Values estimated by a neural network for materials that may not exist (not first-principles results).

β-Co(111)/CdF₂(110) contact, coincidence cell 2
functional: ML-r²SCAN+rVV10 with HSE06 band edges
remark: this method failed a lab check
electron barrier: 0.59 eV

Ir₂CoFe₃ (P3̄m1)
functional: ML-r2SCAN
bulk modulus: 229 GPa

film of a-In₀.₉Si₀.₁O₁.₅₅ on InAlAs₂
functional: ML-r²SCAN with hybrid band edges
remark: a learned potential made the glass; this method failed a lab check
electron barrier: -1.13 eV

Ta₂MnCa₂O₈ (C2/c), vacancy-mediated Ca self-diffusion, ion charge: 2, path: the easiest
functional: ML-r²SCAN+U on a learned potential's paths
migration barrier: 1.24 eV